Surrogate-model predictions

Q: What does ML-predicted HSE06 give for an interstitial C atom paired with a vacancy on the O sublattice at nearest-neighbour distance in beta-Ga2O3 (remark: shallow levels aren't counted)?
A: The transition level above valence band (+4/+3) is 1.67 eV.